Approximate values from a learned model (not calculations):

ML-r2SCAN meta-GGA predicts that InLaMg$_4$ [Cmcm] has an E$_{form}$ of -0.21 eV per atom. ML-r2SCAN meta-GGA predicts that TiSi$_3$S$_{12}$N$_8$O$_{56}$ [P$\bar{1}$] has an E$_{form}$ of -1.18 eV per atom.